Crystal & Space group & Case & Theory & Remark & Result \\
\hline
amorphous Si56Mo24Zr20 oxide & - & - & ML-r²SCAN with HSE06's shift & a learned potential made the glass; this method failed a lab check & estimated E$_{g}$ (Tauc) 4.37 eV \\
BeMo$_{2}$Se$_{4}$ & Ima2, #46 & - & ML-r²SCAN+U & - & estimated VBM–CBM gap 0.86 eV \\
a-AsSbSeS (atomic ratio As:Sb:Se:S = 31:10:41:18) & - & - & ML-r²SCAN+D3 & a learned potential made the glass & estimated E$_{g}$ excluding tail states 1.69 eV \\
monolayer MoSi2N4 on TiC(100) & - & - & ML-r²SCAN+rVV10 with HSE06 band edges & this method failed a lab check & electron injection barrier 0.77 eV \\
Rb$_{2}$CeTeO$_{6}$ & Fm$\bar{3}$m, #225 & - & ML-r²SCAN & - & estimated VBM–CBM gap 2.01 eV \\
YbTe$_{3}$O$_{8}$ & P$\bar{1}$, #2 & (010) surface plane & ML-r²SCAN & - & vacuum work function 5.12 eV \\
La$_{2}$HfN$_{3}$ & C2/c, #15 & one lanthanum and one hafnium atom with their lattice sites swapped, charge: 0 & ML-r²SCAN & - & formation energy of a close antisite pair 1.92 eV \\
ML ZrS$_{2}$/ZrC (100) & - & - & ML-r²SCAN+rVV10 with HSE06 band edges & this method failed a lab check & electron injection barrier 0.27 eV \\